Machine-learning estimates, not calculations

monoclinic HfO₂ (space group P2₁/c), vacancy–Se defect pair (V(O)–Se(O))
functional: ML-estimated HSE
remark: shallow levels aren't counted
(+/0) charge transition level below the CBM: 1.44 eV